Approximate values from a learned model (not simulated directly).

| Compound | Space group | Case | Method | Remark | Ionisation energy [eV] |
|---|---|---|---|---|---|
| BaNdSn2S6 (barium neodymium tin sulfide) | Pmc21, #26 | (010) surface plane | ML-r²SCAN+rVV10 | 4f levels left out | 5.42 |
| LiLa2AgS4 (lithium lanthanum silver sulfide) | P4/mmm, #123 | (110) surface plane | ML-r²SCAN | - | 5.06 |
| Hf1 S3 Se1 Sn2 (001) | Pnma, #62 | - | ML-r²SCAN+rVV10 | - | 5.25 |
| Zn2GaV3O11 (zinc gallium vanadium oxide) | P-1, #2 | (001) surface plane | ML-r²SCAN | - | 7.58 |
| zircon gadolinium orthovanadate (110) | - | - | ML-r²SCAN | - | 7.58 |
| Lu4Mn3Al2As3O24 | I-4m2 | (001) surface | ML-r²SCAN | - | 6.94 |
| Ga4 Ge1 Se8 (20-1) | C2/m, #12 | - | ML-r²SCAN | - | 5.85 |
| Cd3 K4 Li4 Mg1 Te8 (116) | I-4m2, #119 | - | ML-r²SCAN+rVV10 | - | 4.69 |
| Be1 N4 Sr1 W1 Zn1 (0001) | P31c, #159 | - | ML-r²SCAN+rVV10 | - | 4.07 |
| Na9Li2Al5O13 | P-1 | (01-1) surface | ML-r²SCAN+rVV10 | - | 4.09 |
| Cd3 Mg7 S8 Se2 (100) | P-1, #2 | - | ML-r²SCAN | - | 6.09 |
| N1 O2 Y1 Zr1 (111) | Ibca, #73 | - | ML-r²SCAN | - | 4.93 |
| Ti8TcPb4O22 | P63mc | (11-20) surface | ML-r²SCAN | - | 4.80 |
| potassium magnesium hydride (KMgH3) | Pm-3m, #221 | (110) surface plane | ML-r²SCAN | - | 5.36 |
| Hf2TiO5 (hafnium titanium oxide) | Pca21, #29 | (100) surface plane | ML-r²SCAN | - | 3.30 |
| Cs2 F2 H4 K1 Y1 (116) | I4/mmm, #139 | - | ML-r²SCAN | - | 3.74 |
| ordered Ba0.5Ca0.5Te2 (101) | I422, #97 | - | ML-r²SCAN | - | 4.46 |
| Zn2FeScO5 (zinc iron scandium oxide) | P63/mmc, #194 | (10-12) surface plane | ML-r²SCAN+U | - | 5.38 |
| Ag1 B2 Cu1 Pb4 S8 (10-10) | P321, #150 | - | ML-r²SCAN+rVV10 | - | 5.02 |
| Ge2 O6 Ru1 (011) | P21/c, #14 | - | ML-r²SCAN+U | - | 6.86 |
| SrZr2O5 (strontium zirconium oxide) | Cmmm, #65 | (010) surface plane | ML-r²SCAN | - | 5.46 |
| B1 H4 P1 (001) | Pmma, #51 | - | ML-r²SCAN | - | 6.62 |
| KSc3O5 (potassium scandium oxide) | Pnma, #62 | (100) surface plane | ML-r²SCAN | - | 4.98 |
| CaMgSe2 (calcium magnesium selenide) | R-3m, #166 | (10-10) surface plane | ML-r²SCAN+rVV10 | - | 5.42 |
| Zn2CaO3 (zinc calcium oxide) | Cmc21, #36 | (010) surface plane | ML-r²SCAN | - | 5.08 |
| K-Mg-Bi compound K4MgBi2 | R-3m, #166 | (0001) surface plane | ML-r²SCAN+rVV10 | - | 2.80 |
| tellurium(VI) fluoride (TeF6) | Pnma, #62 | (101) surface plane | ML-r²SCAN+rVV10 | - | 10.27 |
| Al1 Cs4 Sb2 Sc1 Te2 (100) | C2, #5 | - | ML-r²SCAN | - | 2.47 |
| Pr2ZnO4 (praseodymium zinc oxide) | I4/mmm, #139 | (103) surface plane | ML-r²SCAN+U+rVV10 | 4f levels left out | 5.43 |
| Rb2TeCl4 | P4/mmm | (103) surface | ML-r²SCAN | - | 5.23 |
| AgAlSnTe4 | I-4 | (100) surface | ML-r²SCAN | - | 5.27 |
| Al3CrO6 (aluminum chromium oxide) | R32, #155 | (01-12) surface plane | ML-r²SCAN+U+rVV10 | - | 6.03 |